Properties predicted by machine learning for materials that may not exist (not calculations):

1. monoclinic Rb₂TiHF₇ (space group P2₁/m, #11): ML-DFT-r2SCAN (remark: without LO-TO splitting) highest-frequency Γ mode without LO–TO splitting 2915 cm^-1
2. monoclinic K₃LiCr₂O₈ (space group C2/c, #15): ML-DFT-r2SCAN (remark: without LO-TO splitting) highest-frequency Γ mode without LO–TO splitting 978 cm^-1
3. orthorhombic LiGe₂As₃ (space group Cmc2₁, #36): ML-r²SCANh (remark: without LO-TO splitting) highest-frequency Γ mode without LO–TO splitting 375 cm^-1
4. trigonal SrIF (space group P321, #150): ML-r²SCAN+rVV10 (remark: without LO-TO splitting) highest-frequency Γ mode without LO–TO splitting 287 cm^-1
5. rhombohedral Dy₆GaO₁₂ (space group R3̄, #148): ML-DFT-r2SCAN (remark: without LO-TO splitting) highest-frequency Γ mode without LO–TO splitting 651 cm^-1
6. trigonal GaHf₂TaO₈ (space group P3̄, #147): ML-r²SCAN+U (remark: without LO-TO splitting) highest-frequency Γ mode without LO–TO splitting 818 cm^-1
7. monoclinic Lu₁₅YO₂₄ (space group C2, #5): ML-DFT-r2SCAN (remark: without LO-TO splitting) highest-frequency Γ mode without LO–TO splitting 614 cm^-1
8. monoclinic Zn₂YVO₆ (space group P2₁/c, #14): ML-DFT-r2SCAN (remark: without LO-TO splitting) highest-frequency Γ mode without LO–TO splitting 787 cm^-1
9. monoclinic FeZn (space group C2/m, #12): ML-DFT-r2SCAN (remark: without LO-TO splitting) highest-frequency Γ mode without LO–TO splitting 276 cm^-1
10. Li2MgSnNb2W3O18 (space group P3): ML-DFT-r2SCAN (remark: without LO-TO splitting) highest-frequency Γ mode without LO–TO splitting 953 cm^-1
11. orthorhombic Al₂SiO₅ (space group Cmc2₁, #36): ML-DFT-r2SCAN (remark: without LO-TO splitting) highest-frequency Γ mode without LO–TO splitting 1127 cm^-1
12. monoclinic PtO(NO₃)₂ (space group P2₁, #4): ML-DFT-r2SCAN (remark: without LO-TO splitting) highest-frequency Γ mode without LO–TO splitting 1634 cm^-1
13. monoclinic Pb₂ZnO₂Cl₂ (space group C2/m, #12): ML-HSEsol (remark: without LO-TO splitting) highest-frequency Γ mode without LO–TO splitting 560 cm^-1
14. monoclinic Ba₂Y₂Ti₂Si₂O₁₃ (space group Cc, #9): ML-r²SCAN+U (remark: without LO-TO splitting) highest-frequency Γ mode without LO–TO splitting 1017 cm^-1
15. SrMn2(AsO4)2 (space group P-1): ML-r²SCAN+U (remark: without LO-TO splitting) highest-frequency Γ mode without LO–TO splitting 872 cm^-1
16. monoclinic Cs₂AuNbS₄ (space group P2₁/c, #14): ML-r²SCAN+rVV10 (remark: without LO-TO splitting) highest-frequency Γ mode without LO–TO splitting 459 cm^-1
17. InGa3As3P (space group Pmn21): ML-DFT-r2SCAN (remark: without LO-TO splitting) highest-frequency Γ mode without LO–TO splitting 333 cm^-1
18. monoclinic Ba₇Bi₂Sb₄Te₈O₃₅ (space group Cc, #9): ML-r²SCANh (remark: without LO-TO splitting) highest-frequency Γ mode without LO–TO splitting 816 cm^-1
19. SmInS3 (space group P21/m): ML-DFT-r2SCAN (remark: without LO-TO splitting) highest-frequency Γ mode without LO–TO splitting 357 cm^-1
20. Cs2GeP4O13 (space group P-1): ML-DFT-r2SCAN (remark: without LO-TO splitting) highest-frequency Γ mode without LO–TO splitting 1307 cm^-1
21. LiBTeO5 (space group P-1): ML-DFT-r2SCAN (remark: without LO-TO splitting) highest-frequency Γ mode without LO–TO splitting 1098 cm^-1
22. rhombohedral CaNi₂O₆ (space group R3, #146): ML-DFT-r2SCAN (remark: without LO-TO splitting) highest-frequency Γ mode without LO–TO splitting 804 cm^-1
23. SrMo3O10 (space group P21/c): ML-r²SCAN+U (remark: without LO-TO splitting) highest-frequency Γ mode without LO–TO splitting 993 cm^-1
24. orthorhombic Sr₅Al₂Ge₂N₈ (space group Pbcn, #60): ML-DFT-r2SCAN (remark: without LO-TO splitting) highest-frequency Γ mode without LO–TO splitting 813 cm^-1
25. tetragonal SrVHO₂ (space group P4/mmm, #123): ML-DFT-r2SCAN (remark: without LO-TO splitting) highest-frequency Γ mode without LO–TO splitting 1403 cm^-1
26. Ag3TaSe4 (space group P-43m): ML-r²SCAN+rVV10 (remark: without LO-TO splitting) highest-frequency Γ mode without LO–TO splitting 253 cm^-1
27. tetragonal Cd₂SnSe₄ (space group I4̄2m, #121): ML-DFT-r2SCAN (remark: without LO-TO splitting) highest-frequency Γ mode without LO–TO splitting 228 cm^-1
28. rhombohedral Sr₇CaFe₂Au₁₄O₁₆ (space group R3m, #160): ML-r²SCAN+rVV10 (remark: without LO-TO splitting) highest-frequency Γ mode without LO–TO splitting 691 cm^-1
29. trigonal BSF (space group P3c1, #158): ML-DFT-r2SCAN (remark: without LO-TO splitting) highest-frequency Γ mode without LO–TO splitting 1202 cm^-1
30. NiOSe2 (space group I-42d): ML-r²SCAN+rVV10 (remark: without LO-TO splitting) highest-frequency Γ mode without LO–TO splitting 629 cm^-1
31. orthorhombic Cs₂BaCa₆Fe₃ (space group Amm2, #38): ML-DFT-r2SCAN (remark: without LO-TO splitting) highest-frequency Γ mode without LO–TO splitting 271 cm^-1
32. orthorhombic Nb₃Co₃CuInSn₂ (space group Imm2, #44): ML-DFT-r2SCAN (remark: without LO-TO splitting) highest-frequency Γ mode without LO–TO splitting 274 cm^-1